A fitted model's guesses (not simulated directly)

Crystal, Space group, Case, Method, Result
ZnF4, C2/c, at 300 K, ML-r2SCAN+U+rVV10, lattice thermal diffusivity αL 0.9 mm²/s
SrMoNiP2, No. 119, -, ML-r²SCAN, reflectivity (650 nm) 45 %
Ba2AuSb, Amm2, -, ML-r2SCAN+rVV10, luminous transmittance of a 10 nm thick film 38 %
Zr3Rh2IrZn3, No. 189, -, ML-r²SCAN, imaginary dielectric function ε2 (interband only) at 0.5 eV 101